# A fitted model's guesses for real and hypothetical materials (not calculations)

At the ML-DFT (r2SCAN) level, rhombohedral Sn15Sr2Li2 (space group #166) shows a Young's modulus of 56 GPa.
At the ML-DFT (r2SCAN) level, CrMn6Ge6 (space group P6/mmm) shows a Young's modulus of 204 GPa.
According to ML-DFT (r2SCAN), tetragonal SnFeBi (space group #129) has a Young's modulus of 64 GPa.
At the ML-r²SCAN+U level, rhombohedral ErInO3 (space group #148) shows a Young's modulus of 175 GPa.